Formula & Symmetry & Functional & Remark & Result \\
\hline
potassium indium tin oxide (KInSnO$_4$) & No. 82 & ML-r2SCAN+rVV10 shifted to the HSE06 gap & - & long-wavelength refractive-index anisotropy 0.047 \\
thallium cadmium molybdenum fluoride (Tl$_2$CdMoF$_6$) & No. 129 & ML-r²SCAN & - & E$_{coh}$ per atom 3.85 eV/atom \\
Fe7PN2 & F-43m & ML-r²SCAN & probably metallic, and in good metals electrons carry most of the heat & minimum lattice thermal conductivity κ$_{min}$ 1.43 W/m-K \\
tantalum aluminum arsenide (TaAlAs) & No. 129 & ML-r²SCAN & - & C66 143.2 GPa \\